Surrogate-model predictions (not calculations)

PdNiAl [#189] | ML-r2SCAN | G 57 GPa
C10H7N3 [#2] | ML-r²SCAN+rVV10 | electron effective mass 5.1 m_e
Co3AuO [R3] | ML-r2SCAN | bulk modulus B0 174 GPa
LiTaFe2 [Fm-3m], (331) surface | ML-r2SCAN | work function 3.71 eV
amorphous Sn–In–Al–O (16.2 at.% Sn, 14 at.% In, 6.6 at.% Al and 63.2 at.% O) | ML-r²SCAN+rVV10 (remark: a learned potential made the glass) | density (d) 6.24 g cm⁻³
iridium in molybdenum at 500 K | ML-r2SCAN | free energy change per solute atom on segregation from the bulk to grain boundaries -1.30 eV
amorphous HfO2 with a crystalline NbPd overlayer, with 7 O/nm² at the interface | ML-r2SCAN (remark: a learned potential made the glass; this method failed a lab check) | effective metal work function 4.39 eV
Hf2Os4SnGe [#166] | ML-r2SCAN (remark: without LO-TO splitting) | maximum zone-center phonon frequency (no LO-TO splitting) 223 1/cm
amorphous CoFeHf (atomic ratio Co:Fe:Hf = 74:15:11) | ML-r2SCAN (remark: a learned potential made the glass) | density (d) 9.82 g cm⁻³
SrZrN2 [#141] | ML-HSEsol (remark: without LO-TO splitting) | maximum zone-center phonon frequency (no LO-TO splitting) 574 1/cm
tetragonal K2PdCl4(001)/trigonal Se(10-10) | ML-r²SCAN+rVV10 (remark: this method failed a lab check) | separation work 0.19 J m-2
amorphous Mg67Ta19Si14 oxynitride with 17% N | ML-r²SCAN+rVV10 (remark: a learned potential made the glass) | energy of formation ΔEf -2.67 eV/atom